Machine-learning estimates.

Task: estimate the ML-HSE06+SOC result for the junction between Al0.5In0.5P and Ga0.8125In0.1875As, coherently strained to (001)-oriented In0.25Ga0.75As (remark: this method failed a lab check).
Answer: hole barrier from the first layer into the second -0.70 eV